{"compound": "monoclinic Al2Mg4Te7", "space_group": "C2", "system": "missing tellurium atom (v_Te)", "method": "ML-DFT-HSE06", "remark": "further charges may be stable", "transition level ε(0/-1) measured from the VBM [eV]": 2.4}
{"compound": "orthorhombic barium magnesium tetrafluoride (BaMgF4)", "space_group": "Cmc2_1", "system": "cobalt substitutional on magnesium (Co_Mg)", "method": "ML-r2SCAN with HSE06 band edges", "remark": "further charges may be stable", "transition level ε(0/-1) measured from the VBM [eV]": 7.3}
{"compound": "Al4Ag4SeSO6", "space_group": "P1", "system": "S vacancy", "method": "ML-DFT-HSE06", "remark": "further charges may be stable", "transition level ε(0/-1) measured from the VBM [eV]": 2.4}
{"compound": "CaY2ZrO6", "space_group": "R3", "system": "Li on Ca's site", "method": "ML-r2SCAN with HSE06 band edges", "remark": "further charges may be stable", "transition level ε(0/-1) measured from the VBM [eV]": 1.2}
{"compound": "rhombohedral BeMg3Se4", "space_group": "R3", "system": "antimony substitutional on selenium (Sb_Se)", "method": "ML-r2SCAN+rVV10 with HSE06 band edges", "remark": "further charges may be stable", "transition level ε(0/-1) measured from the VBM [eV]": 1.9}
{"compound": "ZnMnTi2O6", "space_group": "R3", "system": "Cr on Zn's site", "method": "ML-DFT-HSE06", "remark": "further charges may be stable", "transition level ε(0/-1) measured from the VBM [eV]": 3.4}
{"compound": "GaN", "space_group": "P42/mnm", "system": "N vacancy", "method": "ML-DFT-HSE06", "remark": "further charges may be stable", "transition level ε(0/-1) measured from the VBM [eV]": 3.1}
{"compound": "monoclinic CaHNaO4Si", "space_group": "P2_1", "system": "lithium substitutional on calcium (Li_Ca)", "method": "ML-DFT-HSE06", "remark": "further charges may be stable", "transition level ε(0/-1) measured from the VBM [eV]": 1.0}
{"compound": "hexagonal germanium carbide (GeC)", "space_group": "P6_3mc", "system": "nickel substitutional on germanium (Ni_Ge)", "method": "ML-r2SCAN with HSE06 band edges", "remark": "further charges may be stable", "transition level ε(0/-1) measured from the VBM [eV]": 1.1}
{"compound": "CdBeSe2", "space_group": "Pna21", "system": "Cu on Be's site", "method": "ML-r2SCAN with HSE06 band edges", "remark": "further charges may be stable", "transition level ε(0/-1) measured from the VBM [eV]": 1.2}
{"compound": "orthorhombic BCa2FO3", "space_group": "Pnma", "system": "sulfur substitutional on fluorine (S_F)", "method": "ML-r2SCAN with HSE06 band edges", "remark": "further charges may be stable", "transition level ε(0/-1) measured from the VBM [eV]": 1.9}
{"compound": "monoclinic CoGe2RhV2", "space_group": "Pm", "system": "magnesium substitutional on germanium (Mg_Ge)", "method": "ML-r2SCAN with HSE06 band edges", "remark": "further charges may be stable", "transition level ε(0/-1) measured from the VBM [eV]": 0.1}
{"compound": "wurtz-stannite CdCu2Se4Si", "system": "missing copper atom (v_Cu)", "method": "ML-DD-RSH-CAM", "remark": "further charges may be stable", "transition level ε(0/-1) measured from the VBM [eV]": 0.1}
{"compound": "K2ZrGe3O9", "space_group": "P63/m", "system": "K vacancy", "method": "ML-r2SCAN with HSE06 band edges", "remark": "further charges may be stable", "transition level ε(0/-1) measured from the VBM [eV]": 1.4}
{"compound": "Ca5Ga2As6", "space_group": "Pbam", "system": "Si on As's site", "method": "ML-r2SCAN with HSE06 band edges", "remark": "further charges may be stable", "transition level ε(0/-1) measured from the VBM [eV]": 0.4}
{"compound": "SrGa2Si2O8", "space_group": "C2/c", "system": "Mg on Ga's site", "method": "ML-DFT-HSE06", "remark": "further charges may be stable", "transition level ε(0/-1) measured from the VBM [eV]": 1.1}